Machine-learning estimates, not calculations

compound	theory	work of separation (WoS) [J m-2]
FePt(001) (P4/mmm)/Fe3O4(100) (Fd-3m)	estimated r2SCAN+rVV10	3.36